## triclinic NaMnFeO4 (space group No. 2), V_O⁰, O-rich conditions
ML-r2SCAN+U results
defect formation energy: 2.91 eV